Estimated by a model fitted to DFT

Task: estimate the ML-predicted r2SCAN+rVV10 result for Al(110) (Fm-3m) on top of ScSi(010) (Cmcm).
Answer: work of separation W_sep 2.16 J m-2

Task: estimate the ML-predicted r2SCAN+rVV10 result for CrB(111) (Cmcm) on top of ZnCN2(100) (I-42d) (remark: this method failed a lab check: work of separation).
Answer: work of separation W_sep 0.82 J m-2

Task: estimate the ML-predicted r2SCAN+rVV10 result for Fd-3m Si(110) on Fm-3m BaF2(111).
Answer: work of separation W_sep 0.84 J m-2

Q: What does ML-predicted r2SCAN+rVV10 give for Fm-3m Co(100) on Pna21 ZnCl2(010) (remark: this method failed a lab check: work of separation)?
A: The work of separation W_sep is 1.05 J m-2.

Q: What does ML-predicted r2SCAN+rVV10 give for Ag2ZnSnS4(001) (I-42m) on top of LiBr(100) (Fm-3m)?
A: The work of separation W_sep is 0.45 J m-2.

Q: What does ML-predicted r2SCAN+rVV10 give for Zr2Ni(110) (I4/mcm) on top of V5Si3(101) (I4/mcm)?
A: The work of separation W_sep is 4.21 J m-2.

Q: What does ML-predicted r2SCAN+rVV10 give for Fm-3m Ir2P(110) on Fdd2 Au2O3(110) (remark: this method failed a lab check: work of separation)?
A: The work of separation W_sep is 3.37 J m-2.

Task: estimate the ML-predicted r2SCAN+rVV10 result for YB2(10-10) (P6/mmm) on top of LaCuOSe(101) (P4/nmm) (remark: this method failed a lab check: work of separation).
Answer: work of separation W_sep 2.32 J m-2

Q: What does ML-predicted r2SCAN+rVV10 give for Cu3Ge(001) (Pmmn) on top of TaGe2(10-10) (P6_222)?
A: The work of separation W_sep is 2.41 J m-2.

Task: estimate the ML-predicted r2SCAN+rVV10 result for I4/mmm Pt2Si(100) on Fd-3m YNi2(110).
Answer: work of separation W_sep 3.75 J m-2

Q: What does ML-predicted r2SCAN+rVV10 give for FeRh(100) (Pm-3m) on top of TiB(001) (Pnma)?
A: The work of separation W_sep is 6.06 J m-2.

Task: estimate the ML-predicted r2SCAN+rVV10 result for Cmcm LaRh(111) on Cmcm YGe(001).
Answer: work of separation W_sep 1.98 J m-2